Compound, Space group, System, Method, Remark, Result
"P63mc CdSe(11-20) on P-421m BaS3(001), fit 3", -, -, ML-r²SCAN+rVV10, -, interfacial dipole 0.18 eV
ScCoGe, P-62m, -, ML-r2SCAN meta-GGA, -, isochoric specific heat capacity (298 K) 0.394 kJ/(kg K)
Zn2O(CN2), Pmn21, -, ML-r²SCAN+rVV10, -, theoretical density 4.36 g/cm^3
P4/nmm WO₃(001)/F-43m ZnSe(110) junction, -, -, ML-r²SCAN+rVV10 with HSE06 band edges, -, conduction band step from ZnSe to WO₃ -2.95 eV
CeAlCu7Sn7O16, P3m1, -, ML-r2SCAN meta-GGA, -, cohesive energy per atom 4.73 eV/atom
K₂GdNb₅O₁₅, Pbam, -, ML-r2SCAN meta-GGA, -, "relative change in magnetic moment per unit volumetric strain, (dM/M)/(dV/V) 0.00"
ordered Cs₀.₂₅Na₀.₇₅Ag₃TiO₄, I4/m, -, ML-r2SCAN meta-GGA, -, predicted aV (lowest direct gap) -0.71 eV
Ca₃Al₃B₂NO₉, P-3m1, -, ML-r2SCAN meta-GGA, -, vib. free energy (298 K) 73 meV atom⁻¹
Mg₃Mn₉In₄Co₃, P-3m1, -, ML-r2SCAN meta-GGA, -, R(650 nm) 53.8 %
ordered CaTe₀.₂₅Se₀.₇₅, R3m, -, ML-r²SCAN + spin-orbit coupling, -, magnitude of the conduction-band spin splitting 0.0 meV
CaCu₃Ga₂Sb₂O₁₂, Pn-3, at a temperature of 300 K, ML-r²SCAN+U, -, percentage of the inverse lifetime of heat-carrying phonons due to four-phonon collisions 4.94
Na₃InP₂, Ibam, -, ML-r2SCAN meta-GGA, -, density of states effective mass for electrons 0.188 m_0
La₂MgSnO₆, R-3, -, ML-r2SCAN meta-GGA, -, mh* (DOS) 3.10 m_0
CuOs2Pd6, P42/mnm, -, ML-r²SCAN+U, -, net magnetic moment μ 0.001 μ_B/atom
MgMn₃O₇, P-1, -, ML-r²SCAN+U, -, transverse contraction ratio 0.289
ordered SrI₁.₅Cl₀.₅, Cm, -, ML-r²SCAN + spin-orbit coupling, -, magnitude of the conduction-band spin splitting 0.1 meV
trigonal K₁.₅Na₀.₅CrO₄, -, -, ML-r²SCAN + spin-orbit coupling, -, r²SCAN bandgap including SOC 3.29 eV
Hf₂CdB₃, R-3m, -, ML-r2SCAN meta-GGA, -, transverse contraction ratio 0.222
a-(MgO)₀.₆(PbO)₀.₃₁(SiO₂)₀.₀₉, -, -, ML-r²SCAN with HSE06's shift, a learned potential made the glass; this method failed a lab check, refractive index at a wavelength of 633 nm 1.987
Ni2MnSn, Fm-3m, -, ML-r2SCAN meta-GGA, -, imaginary part of the interband dielectric function at 5 eV 8.18
BaMn₂OTe₂, Pmmn, -, ML-r²SCAN + spin-orbit coupling, -, r²SCAN bandgap including SOC 1.30 eV
Hg₁₆Cd₁₅MoO₁₆Se₁₆, P1, -, ML-r²SCAN+U, -, rms Fermi velocity ⟨v_F²⟩^(1/2) 2.44 ×10⁵ m/s
V6RhPd, Pm-3, -, ML-r2SCAN meta-GGA, -, imaginary part of the interband dielectric function at 1 eV 67
LaV3FeCuC2, P4/nmm, -, ML-r2SCAN meta-GGA, -, ρ0 × λ 24.0 ×10⁻¹⁶ Ω m²
Ca₂Zr₂O₅Cl₂, I4/mmm, -, ML-r²SCAN+rVV10, -, hole eff. mass (c direction) 7.6 m_0
Na₂TiO₃, C2/c, -, ML-GW (G0W0@r²SCAN), -, bandgap calculated with spin–orbit coupling (SOC) 6.53 eV
SrLi₃Al₂SbO₈, Fd-3m, -, ML-r2SCAN meta-GGA, -, energy distance from the lowest conduction band to the next 1.40 eV
CaSe, Fm-3m, "As on Se's site, in the growth that favours it most", ML-r²SCAN+rVV10 with HSE06 band edges, further charges may be stable, formation energy in the +2 charge state with the Fermi level at the valence band maximum 1.06 eV
Pb2CdO2IF, Cm, -, ML-r²SCAN shifted to the HSE06 gap + spin-orbit coupling, -, direct contribution to the absorption coefficient at 589 nm 0.0 per μm
GePtCoIr, Pmmm, -, ML-r2SCAN meta-GGA, -, ρλ along the worst axis 27.0 ×10⁻¹⁶ Ω m²
RbBr, Fm-3m, -, ML-HSE06 hybrid DFT, -, predicted smallest direct gap 5.55 eV
Zr₃Nb₂SbW₂, C2/c, -, ML-r2SCAN meta-GGA, -, R(550 nm) 54.8 %